Machine-learning estimates, not calculations

Crystal	Theory	Remark	Result
rhombohedral Ni3C (11-23) on monoclinic ScTaO4 (010)	ML-predicted r2SCAN+rVV10	this method failed a lab check: work of separation	separation work 1.14 J m⁻²
hexagonal Be (0001) on cubic K2S (111)	ML-predicted r2SCAN+rVV10	this method failed a lab check: work of separation	separation work 0.42 J m⁻²
I-42d ZnGeAs2(110) on Cmcm Sr2Ta2O7(010)	ML-predicted r2SCAN+rVV10	-	separation work 0.66 J m⁻²
K (110)–La-terminated La2SiO5 (010) (X1 oxyorthosilicate type) interface	ML-predicted r2SCAN+rVV10	this method failed a lab check: a work of adhesion's change between two substrates	ideal work of separation (W_sep) 0.42 J m⁻²
CoAl (110)–GeO2 (100) (rutile structure) interface	ML-predicted r2SCAN+rVV10	this method failed a lab check: a work of adhesion's change between two substrates	ideal work of separation (W_sep) 1.58 J m⁻²
cubic CuS2 (100) on orthorhombic BaSiO3 (001)	ML-predicted r2SCAN+rVV10	this method failed a lab check: work of separation	separation work 0.42 J m⁻²
C2/m NbAs2(20-1) on I4/mcm Fe2B(211)	ML-predicted r2SCAN+rVV10	-	separation work 2.83 J m⁻²
F-43m LiAlSi(100) on I-42d CdGeAs2(100)	ML-predicted r2SCAN+rVV10	-	separation work 1.7 J m⁻²